Surrogate-model predictions

Task: estimate the surrogate HSE06 result for interstitial Co next to interstitial H in diamond cubic Si (Fd-3m).
Answer: binding energy (positive if they attract) (Co_i(+1) + H_i(-1) → Co_i–H_i(0)) 1.27 eV

Task: estimate the ML-HSE06 result for a nearest-neighbor pair of Ta replacing a Ga atom and Ni replacing a Ga atom in wurtzite GaN (remark: shallow levels aren't counted).
Answer: location of ε(+2/+1) above the valence band edge 0.04 eV

Task: estimate the ML-r2SCAN result for migration of interstitial As in GeO2 (P42/mnm) (rutile, charge +5).
Answer: migration barrier 1.34 eV

Q: What does ML-predicted HSE06 give for La substituting for Al paired with Sn on the Al sublattice at nearest-neighbour distance in corundum (Al2O3) (remark: shallow levels aren't counted)?
A: The +3/+2 thermodynamic level below the CBM is 8.08 eV.

Q: What does estimated HSE06 give for substitutional Mn on the Al sublattice next to N substituting for O in rhombohedral LaAlO3 (remark: shallow levels aren't counted)?
A: The thermodynamic charge transition level (+3/+1) from the valence band is 1.14 eV.

Task: estimate the ML-estimated HSE06 result for a C_Se substitution next to a Se vacancy in zinc-blende ZnSe.
Answer: reaction energy gain for C_Se(-2) + v_Se(+2) → C_Se–v_Se(0) 1.62 eV

Task: estimate the ML-predicted r2SCAN result for Ru on interstitial sites carrying total charge +2 in cuprite Cu2O.
Answer: kinetic barrier to long-range diffusion 0.96 eV

Q: What does ML-r2SCAN give for the +2 state of W(i) in rhombohedral LiTaO3?
A: The migration enthalpy is 2.16 eV.

Q: What does surrogate HSE06 give for tungsten replacing a hafnium atom beside carbon replacing an oxygen atom in monoclinic HfO2?
A: The binding energy (positive if they attract) (Fermi level at the host's own trapped hole's level) is -2.31 eV.

Q: What does estimated HSE06 give for a La_Mo substitution beside Hf at a Mo site in 2H-MoS2?
A: The binding energy (positive if they attract) (Hf_Mo(-2) + La_Mo(-1) → Hf_Mo–La_Mo(-3)) is -0.7 eV.

Task: estimate the estimated r2SCAN result for interstitial Re diffusion in La2O3 (P-3m1) (hexagonal, charge +3).
Answer: migration barrier 1.9 eV

Task: estimate the ML-HSE06 result for a vacancy of Si next to interstitial Ni in 3C-SiC.
Answer: binding energy (positive if they attract) (between neutral defects) 2.7 eV